Estimates for ideal, clean interfaces

crystal; functional; remark; work of separation per unit area [J/m^2]
P-4m2 CdZnTe2(100) [zincblende (110)] grown on Pnnm CaBr2(110); ML-estimated r²SCAN+rVV10; -; 0.25
Fm-3m TbAs(100) grown on Imm2 SrSi6N8(100); ML-estimated r²SCAN+rVV10; this method failed a lab check: work of separation; 1.43
Im-3m Nb(100) grown on Fd-3m LaRu2(111); ML-estimated r²SCAN+rVV10; -; 3.57
Pnma NiGe(101) grown on P-3m1 Nd2O3(0001); ML-estimated r²SCAN+rVV10; this method failed a lab check: work of separation; 1.31
P21/c As2Se3(010) grown on R-3m TlBiS2(10-14); ML-estimated r²SCAN+rVV10; -; 0.37
P63/mmc PtSn(10-10) grown on I4/mmm TiGa3(101); ML-estimated r²SCAN+rVV10; -; 2.02
P-3m1 TiSe2(0001) grown on P-6m2 WC(11-20); ML-estimated r²SCAN+rVV10; -; 1.27
Fm-3m ErAs(100) grown on Im-3m Na(110); ML-estimated r²SCAN+rVV10; -; 0.71